Surrogate-model predictions

Formula; Method; Remark; Work of separation [J/m²]
TiSi2 (001) (Fddd)/cubic PbS (111); ML-predicted r2SCAN+rVV10; this method failed a lab check: work of separation; 0.9
C15 LuIr2 (111)/cubic Cu3Au (111); ML-predicted r2SCAN+rVV10; -; 3.7
α-Al (111)/cubic V3Sn (100); ML-predicted r2SCAN+rVV10; -; 3.2
Pt (111)/tugarinovite-structured WO2 (100) interface; ML-predicted r2SCAN+rVV10; this method has passed no lab check, and failed one on pairs that react; 2
Ia-3 Dy2O3(110) on Pnma YAlO3(100); ML-predicted r2SCAN+rVV10; -; 2.3
Pm-3m CuAu3(110) on I-42d AgAlTe2(101); ML-predicted r2SCAN+rVV10; this method failed a lab check: work of separation; 1.3
hexagonal Pm (0001)/cubic PbSe (100); ML-predicted r2SCAN+rVV10; this method failed a lab check: work of separation; 1.9
TiSi2 (111) (Fddd)/AuCu3-type TmIn3 (110); ML-predicted r2SCAN+rVV10; -; 2
Pmmn Cu3Sn(001) on Fm-3m ScSb(100); ML-predicted r2SCAN+rVV10; -; 1
Fm-3m RbBr(110) on I-42d MgSiAs2(110); ML-predicted r2SCAN+rVV10; -; 0.3
orthorhombic IrSi (101)/tetragonal CuInS2 (101); ML-predicted r2SCAN+rVV10; this method failed a lab check: work of separation; 1.1
Os (0001)/Al-terminated 211 MAX-structured Ti2AlN (0001) interface; ML-predicted r2SCAN+rVV10; this method has passed no lab check, and failed one on pairs that react; 4.2
cubic RbCl (100)/cubic Ca3SnO (110); ML-predicted r2SCAN+rVV10; -; 0.4
orthorhombic IrSi (101)/AuCu3-type TmIn3 (111); ML-predicted r2SCAN+rVV10; -; 2.3
rock-salt TbAs (100)/hexagonal SrAs (10-10); ML-predicted r2SCAN+rVV10; this method failed a lab check: work of separation; 0.9
cubic Ni3Ge (111)/hexagonal MoSe2 (0001); ML-predicted r2SCAN+rVV10; this method failed a lab check: work of separation; 1
bcc K (100)/NiAs-type RhTe (10-10); ML-predicted r2SCAN+rVV10; -; 1.1
R-3m KPrTe2(10-14) on Pnma SrCaGe(100); ML-predicted r2SCAN+rVV10; -; 0.7
α-Al (111)/SiO2 (100) (P4_12_12); ML-predicted r2SCAN+rVV10; this method failed a lab check: work of separation; 2
bcc Nb (110)/tetragonal MgF2 (110); ML-predicted r2SCAN+rVV10; this method failed a lab check: work of separation; 0.7
CuAu (101)/berlinite-structured GaPO4 (01−12) interface; ML-predicted r2SCAN+rVV10; this method failed a lab check: a work of adhesion's change between two substrates; 0.8
orthorhombic LaRh (010)/AlB2-type YSi2 (11-20); ML-predicted r2SCAN+rVV10; -; 1.9
cubic ZnFe2O4 (110)/antifluorite K2S (110); ML-predicted r2SCAN+rVV10; -; 1
I41/amd WB(001) on Pnma NiSi(111); ML-predicted r2SCAN+rVV10; -; 3.6